Estimates from a network trained on simulations for possibly hypothetical materials

ruthenium dioxide contact to H-terminated diamond(111)
functional: ML-r2SCAN
interface energy: 0.2 J/m²

Sr9Ag3Rh12Au7 (P3m1), (11-20) facet
functional: ML-r2SCAN
surface energy: 1.1 J/m2